Estimated by a model fitted to DFT

estimated r2SCAN+rVV10 predicts that cubic TaC (100)/A15 Nb₃Au (110) has a W_sep of 3.54 J/m².
estimated r2SCAN+rVV10 predicts that P4/nmm CaHBr(001) on I-42d CuInSe2(101) has a W_sep of 0.16 J/m².
estimated r2SCAN+rVV10 predicts that tetragonal PrOI (001)/tetragonal MgH₂ (100) has a W_sep of 0.1 J/m².
estimated r2SCAN+rVV10 predicts that Fm-3m Co(111) on P21/m PbTi3O7(100) (remark: this method failed a lab check: work of separation) has a W_sep of 0.83 J/m².
estimated r2SCAN+rVV10 predicts that P-3m1 AgScSe2(0001) on P63/m Si3N4(0001) has a W_sep of 1.5 J/m².
estimated r2SCAN+rVV10 gives Pm-3m LaB6(111) on P6/mmm CoSn(0001) a W_sep of 2.66 J/m².
estimated r2SCAN+rVV10 gives CsCl-type VTc (110)/triclinic Ca₂V₂O₇ (001) (remark: this method failed a lab check: work of separation) a W_sep of 1.93 J/m².
estimated r2SCAN+rVV10 gives Fm-3m ZrN(100) on P3121 GeO2(10-10) (remark: this method failed a lab check: work of separation) a W_sep of 3.12 J/m².